Estimates, from a fitted model

compound | ML-estimated energy gap [eV]
Cl6SeTl2 (P4/mnc): 2.53
Ba2Ni0.94Ca0.06O4: 0.95
Au6Br3FO7: 1.52
CeNO4: 3.37
BaRbBO3: 5.19
Cs5GeAs2.91Sb0.09: 0.97
Zn0.88Hg0.12Te: 1.64
P0.581Hf0.249GeTe4: 0.58
Ag3InS3: 1.56
EuOPZn: 1.20
Ge0.8Si0.2O2: 5.52
CuGa0.3Ru0.7O2: 1.39
La3W0.85Cr0.15I3O6: 2.28
Ga1.2In0.8S3: 2.90
Gd0.9Nd0.1CrO3: 3.22
HoP2: 0.81